Surrogate-model predictions

Co (0001) (P6_3/mmc)/MoP (10-11) (P-6m2) interface | surrogate r²SCAN+rVV10 | ideal work of separation: 4.1 J/m^2
Ti2GaN (0001) (P6_3/mmc)/ErMg (110) (Pm-3m) interface | surrogate r²SCAN+rVV10 | ideal work of separation: 3.1 J/m^2
Rh (111)–BaO (110) interface | surrogate r²SCAN+rVV10 (remark: this method failed a lab check: a work of adhesion's change between two substrates) | ideal work of separation: 1.5 J/m^2
Zr3Te (100) (I-4)/CaGeN2 (001) (I-42d) interface | surrogate r²SCAN+rVV10 (remark: this method failed a lab check: work of separation) | ideal work of separation: 3 J/m^2
YSi2 (11-20) (P6/mmm)/NiSi2 (110) (Fm-3m) interface | surrogate r²SCAN+rVV10 | ideal work of separation: 1.5 J/m^2
LuS (100) (Fm-3m)/TiGa3 (001) (I4/mmm) interface | surrogate r²SCAN+rVV10 | ideal work of separation: 2.5 J/m^2
Ga (001) (Cmce)/TiGe2 (010) (Fddd) interface | surrogate r²SCAN+rVV10 | ideal work of separation: 1.5 J/m^2
Cu3NbS4 (100) (P-43m)/CuBSe2 (101) (I-42d) interface | surrogate r²SCAN+rVV10 | ideal work of separation: 0.8 J/m^2